Machine-learning estimates, not calculations

Compound & Space group & Case & Theory & Result \\
\hline
monoclinic HfO2 & P2_1/c, #14 & pair made of a Ta-for-Hf substitution and a Ti-for-Hf substitution & estimated HSE & E_bind for neutral defects (isolated defects minus complex) 1.16 eV \\
α-Al2O3 & R-3c, #167 & pair made of a Li-for-Al substitution and an O-site vacancy & ML-predicted HSE & E_bind for Li_Al⁻¹ + V_O⁺² -> (Li_Al–V_O)⁺¹ (isolated defects minus complex) 1.91 eV \\